compound	symmetry	functional	result
Sr15CaGe16O48	Fm-3m	ML-r²SCAN and HSE06	high-frequency dielectric constant ε∞ 3.96
KPr₃CBr₆	P31m	ML-DFT-r2SCAN	high-frequency dielectric constant ε∞ 4.33
CuCrSnSe₄	Imma	ML-DFT-HSE06	high-frequency dielectric constant ε∞ 10.5
Fe5SiO8	P21/c	ML-r²SCAN+U and HSE06	high-frequency dielectric constant ε∞ 4.82
copper bismuth oxide	P1̄	ML-HSE06, on the structure from r²SCAN	high-frequency dielectric constant ε∞ 5.52
BiCdO₂Cl	C2/m	ML-DFT-r2SCAN	high-frequency dielectric constant ε∞ 4.46
Cr4InSbSe7S2	R-3m	ML-DFT-r2SCAN	optical dielectric constant calculated with r2SCAN 11.9
SiZrGe2O8	I-4m2	ML-DFT-r2SCAN	high-frequency dielectric constant ε∞ 3.71
cadmium iodide	I4₁22	ML-DFT-r2SCAN	high-frequency dielectric constant ε∞ 4.49
La₆MgO₄(AsO₄)₄	P1̄	ML-DFT-HSE06	high-frequency dielectric constant ε∞ 3.42
BaMg(O₂)₂	C2/m	ML-DFT-HSE06	high-frequency dielectric constant ε∞ 2.92
GaHfS4	P21/c	ML-DFT-HSE06	high-frequency dielectric constant ε∞ 5.95
CsMo₂Br₇	I4₁/amd	ML-DFT-HSE06	high-frequency dielectric constant ε∞ 3.91
La₂YTaO₇	Cmcm	ML-DFT-HSE06	high-frequency dielectric constant ε∞ 4.12
RbCuSe	P4/nmm	ML-DFT-HSE06	high-frequency dielectric constant ε∞ 5.06
RbSr₃Tl₆InGeO₁₀	Pnma	ML-DFT-r2SCAN	high-frequency dielectric constant ε∞ 5.00